# Values estimated by a neural network

We ran ML-r²SCAN on Na2Y2Te4OsO16 (Cc) and found that its predicted direct-gap volume deformation potential a$_{V}$ is -0.36 eV. We ran ML-r2SCAN+U on CuMn$_{4}$O$_{6}$ (copper manganese oxide) (P2$_{1}$, No. 4) and found that its predicted direct-gap volume deformation potential a$_{V}$ is 0.50 eV. When Ag(111) bonded to Mg-ended KMgF$_{3}$(001) is calculated with ML-r2SCAN+rVV10, the interlayer distance at the interface is 2.84 angstrom. We ran ML-r²SCAN on Y$_{12}$FeCu$_{4}$Se$_{14}$ (yttrium iron copper selenide) (R3, No. 146) and found that its atomization energy per atom with SOC is 4.98 eV per atom. We ran ML-r²SCAN on ZrAu$_{3}$Fe$_{2}$ intermetallic (P$\bar{6}$m2, No. 187) and found that its universal anisotropic index is 0.41. When LaAg$_{2}$BiF$_{8}$ (lanthanum silver bismuth fluoride) (P2/m, No. 10) is calculated with ML-r2SCAN+SOC, the conduction-band spin splitting Δ$_{c}$ is 0.0 meV. When LiLuIn$_{2}$S$_{6}$ (lithium lutetium indium sulfide) (C2/c, No. 15) is calculated with ML-r2SCAN+rVV10, the valence-band density-of-states effective mass is 3.27 mₑ. When Hg$_{2}$W$_{2}$O$_{7}$ (mercury tungsten oxide) (P$\bar{1}$, No. 2) is calculated with ML-r²SCAN, the F$_{vib}$(100 K) is 59.2 meV atom⁻¹.